{"compound": "Ti-Ni-Al compound TiNi₉Al₂", "space_group": "P4/mmm, no. 123", "method": "ML-r²SCAN", "free-carrier plasma frequency [eV]": 2.91}
{"compound": "indium selenide (In₂₅Se₂₄)", "space_group": "Cm, no. 8", "method": "ML-r²SCAN", "free-carrier plasma frequency [eV]": 1.33}